Surrogate-model predictions

- beta-Si3N4, interstitial O atom with one La atom in place of a host Si atom as its nearest neighbour: ML-HSE06 binding energy of the pair in charge state -1 1.15 eV
- wurtzite ZnO (P63mc), Be on the Zn site next to Mn replacing a Zn atom: ML-estimated HSE06 (remark: shallow levels aren't counted) +2/+1 level, VBM-referenced 0.27 eV
- zinc-blende GaSb, defect pair of a vanadium interstitial defect and a fluorine-for-antimony substitution: ML-HSE06 complex binding energy (positive if bound) for F_Sb⁰ + vanadium_i⁺ ⇌ (F_Sb–vanadium_i)⁺ 0.78 eV
- zinc-blende GaAs, Ag_Ga-Cu_Ga pair: ML-HSE06 binding energy (positive if they attract) (between neutral defects) 0.3 eV
- InGaZnO4, Te(i) in the +2 charge state, ordered crystalline: estimated r2SCAN rate-limiting migration barrier 1.16 eV
- c-BN, Ti on B's site next to interstitial Be: estimated HSE06 (remark: shallow levels aren't counted) energy of the +3/+2 transition above the valence band top 2.15 eV
- Cu2O, diffusing Ge interstitials [0], cuprite: surrogate r2SCAN migration enthalpy 0.52 eV
- silicon, boron at a substitutional site next to an interstitial vanadium atom: surrogate HSE E_bind (B_Si′ + vanadium_i^{••} -> (B_Si-vanadium_i)^{•}, isolated defects minus complex) 0.96 eV
- sinoite (Si2N2O), Re on Si's site next to interstitial H: ML-estimated HSE06 binding energy of the +2 complex -0.47 eV
- 3C-SiC, nearest-neighbor pair of an extra, interstitial Cu atom and a Cr interstitial: estimated HSE06 (remark: shallow levels aren't counted) thermodynamic charge transition level (+3/+2) from the valence band 0.48 eV
- baddeleyite-type HfO2, substitutional Ag on the Hf site paired with the N_O substitutional defect at nearest-neighbour distance: ML-predicted HSE06 binding energy of the -2 complex 1.32 eV
- monoclinic ZrO2, pair made of a vanadium interstitial defect and the oxygen self-interstitial: surrogate HSE06 (remark: shallow levels aren't counted) E(3+/+) - E_VBM 1.64 eV
- zinc-blende AlAs (F-43m), Be on Al's site next to interstitial K: ML-HSE06 stabilization energy of the pair in Be_Al(-1) + K_i(+1) → Be_Al–K_i(0) 0.54 eV
- cassiterite (SnO2), Cd on Sn's site next to W on Sn's site: ML-estimated HSE06 binding energy for E_F pinned at mid-gap 2.19 eV
- wurtzite AlN, As substituting for N adjacent to the N_i defect: ML-estimated HSE06 energy gain upon As_N(0) + N_i(-1) → As_N–N_i(-1) 0.32 eV
- cubic BAs, La substituting for B paired with an extra Na atom between lattice sites at nearest-neighbour distance: estimated HSE06 binding energy, neutral complex from neutral partners 0.39 eV